ML estimates for real and hypothetical materials (not first-principles results):

ML-r2SCAN+U run on Mg2CrTaO6 [P21/m, no. 11] finished: maximum sphere-projected spin moment = 2.4 Bohr magnetons